Estimates for ideal, clean interfaces

Task: estimate the ML-estimated r2SCAN+rVV10 result for NbSb$_2$(001)/W$_5$Si$_3$(100).
Answer: separation work 2.41 J/m²

Task: estimate the ML-estimated r2SCAN+rVV10 result for PaAs(100)/Hf$_3$Te$_2$(001).
Answer: separation work 0.65 J/m²

Q: What does ML-estimated r2SCAN+rVV10 give for TiSe(10$\bar{1}$0)/Ti$_2$AlN(0001)?
A: The separation work is 2.9 J/m².

Task: estimate the ML-estimated r2SCAN+rVV10 result for Hf(0001) on YB-ended YB2(11−21) (aluminium diboride structure) (remark: this method has passed no lab check, and failed one on pairs that react).
Answer: ideal work of separation (W$_{sep}$) 3.67 J/m²

Q: What does ML-estimated r2SCAN+rVV10 give for NbSe$_2$(0001)/Cu(110)?
A: The separation work is 1.59 J/m².

Task: estimate the ML-estimated r2SCAN+rVV10 result for WN(10$\bar{1}$0)/PdTe(10$\bar{1}$0).
Answer: separation work 0.57 J/m²

Q: What does ML-estimated r2SCAN+rVV10 give for ZrAl$_3$(001)/Be(0001)?
A: The separation work is 2.64 J/m².

Task: estimate the ML-estimated r2SCAN+rVV10 result for Ta$_2$Ni(110)/TlI(001) (remark: this method failed a lab check: work of separation).
Answer: separation work 1.58 J/m²

Task: estimate the ML-estimated r2SCAN+rVV10 result for Ti$_3$AlN(110)/LaS(100).
Answer: separation work 2.02 J/m²

Task: estimate the ML-estimated r2SCAN+rVV10 result for YGa$_2$(0001)/ScPt$_3$(111).
Answer: separation work 3.43 J/m²

Task: estimate the ML-estimated r2SCAN+rVV10 result for Au(110)/Cd$_2$GeAs$_4$(001) (remark: this method failed a lab check: work of separation).
Answer: separation work 1.35 J/m²

Task: estimate the ML-estimated r2SCAN+rVV10 result for the NiAl(110)/diamond-structured C(001) interface (remark: this method failed its lab check).
Answer: ideal work of separation (W$_{sep}$) 3.41 J/m²

Q: What does ML-estimated r2SCAN+rVV10 give for Ru(0001)/SrMg$_2$Bi$_2$(10$\bar{1}$1) (remark: this method failed a lab check: work of separation)?
A: The separation work is 1.79 J/m².

Q: What does ML-estimated r2SCAN+rVV10 give for I4/mmm In(101) on Fm-3m Pd(111)?
A: The separation work is 3.28 J/m².

Q: What does ML-estimated r2SCAN+rVV10 give for NaCl(110)/CaIn$_2$P$_2$(10$\bar{1}$0)?
A: The separation work is 0.38 J/m².

Task: estimate the ML-estimated r2SCAN+rVV10 result for I4/mmm In(001) on Fm-3m SrS(100) (remark: this method failed a lab check: work of separation).
Answer: separation work 0.47 J/m²

Task: estimate the ML-estimated r2SCAN+rVV10 result for WB(001)/Ti$_5$Se$_4$(110).
Answer: separation work 1.66 J/m²

Q: What does ML-estimated r2SCAN+rVV10 give for LuTaO$_4$(010)/CaGeN$_2$(110)?
A: The separation work is 1.49 J/m².

Q: What does ML-estimated r2SCAN+rVV10 give for ZrNi$_3$(0001)/rhombohedral InSe(0001) (remark: this method failed a lab check: work of separation)?
A: The separation work is 1.31 J/m².

Q: What does ML-estimated r2SCAN+rVV10 give for Fm-3m Ca(100) on Fm-3m Na2S(111) (remark: this method failed a lab check: work of separation)?
A: The separation work is 0.43 J/m².

Task: estimate the ML-estimated r2SCAN+rVV10 result for Ag(110)/Fe$_3$Al(100).
Answer: separation work 2.65 J/m²

Task: estimate the ML-estimated r2SCAN+rVV10 result for Imm2 Cu2GeTe3(121) on P21/c MoO2(100).
Answer: separation work 0.97 J/m²

Task: estimate the ML-estimated r2SCAN+rVV10 result for R-3m SrCN2(01-12) on P-31m Li2ZrF6(10-11).
Answer: separation work 0.48 J/m²

Q: What does ML-estimated r2SCAN+rVV10 give for Li(110) on ReB2(10−10) (rhenium diboride structure) (remark: this method has passed no lab check, and failed one on pairs that react)?
A: The ideal work of separation (W$_{sep}$) is 2.99 J/m².